Machine-learning estimates, not calculations

Q: What does ML-r²SCAN+rVV10 give for a cubic InTe(111)/hexagonal PdTe(101̄0) junction?
A: The work of separation is 0.88 J/m².

Q: What does ML-r²SCAN+rVV10 give for a cubic Ir₂P(100)/cubic LaTe(100) junction?
A: The work of separation is 3 J/m².

Q: What does ML-r²SCAN+rVV10 give for a cubic GaN(110)/rhombohedral LaAlO₃(101̄4) junction?
A: The work of separation is 2.4 J/m².

Task: estimate the ML-r²SCAN+rVV10 result for P4/mmm NbIr(101) on Fd-3m MgAl2O4(111) (remark: this method failed a lab check: work of separation).
Answer: work of separation 3.05 J/m²

Task: estimate the ML-r²SCAN+rVV10 result for a hexagonal TaB₂(0001)/cubic V₃Si(110) junction.
Answer: work of separation 5.66 J/m²

Q: What does ML-r²SCAN+rVV10 give for a cubic YMg(100)/hexagonal Tm(0001) junction?
A: The work of separation is 2.16 J/m².

Q: What does ML-r²SCAN+rVV10 give for an orthorhombic Ca₂GeO₄(100)/trigonal MgAl₂C₂(101̄1) junction?
A: The work of separation is 1.53 J/m².

Q: What does ML-r²SCAN+rVV10 give for a tetragonal Y₂BiO₂(001)/trigonal ZrSe₂(0001) junction (remark: this method failed a lab check: work of separation)?
A: The work of separation is 2.11 J/m².